Estimates for ideal, clean interfaces

Crystal  Method  Remark  Work of separation W_sep [J m⁻²]
Sc(0001) bonded to TiAl-terminated Ti3AlC(001) (antiperovskite structure)  ML-estimated r2SCAN+rVV10  this method has passed no lab check, and failed one on pairs that react  3.02